Machine-learning estimates, not calculations

## BaPd(010) (Cmcm)/W2B(101) (I4/mcm) interface
ML-estimated r2SCAN+rVV10 results
work of separation: 1.86 J/m²

## Fd-3m YPt2(110) on P-3m1 TiSe2(0001)
ML-estimated r2SCAN+rVV10 results
work of separation: 1.38 J/m²

## SnWO4(010) (Pnna)/MgI2(0001) (P-3m1) interface
ML-estimated r2SCAN+rVV10 results
work of separation: 0.17 J/m²

## Ti3InN(100) (Pm-3m)/TiAl3(001) (I4/mmm) interface
ML-estimated r2SCAN+rVV10 results
work of separation: 3.44 J/m²

## Y2BiO2(001) (I4/mmm)/CaZrO3(100) (Pnma) interface
ML-estimated r2SCAN+rVV10 results
remark: this method failed a lab check: work of separation
work of separation: 1.53 J/m²

## Bi(01-12) (R-3m)/Ti2O3(01-12) (R-3c) interface
ML-estimated r2SCAN+rVV10 results
work of separation: 0.82 J/m²

## Cr2AlC(10-10) (P6_3/mmc)/NiAl(110) (Pm-3m) interface
ML-estimated r2SCAN+rVV10 results
work of separation: 2.4 J/m²

## Al2O3(100) (C2/m)/Ca3V2O8(201) (C2/m) interface
ML-estimated r2SCAN+rVV10 results
work of separation: 0.75 J/m²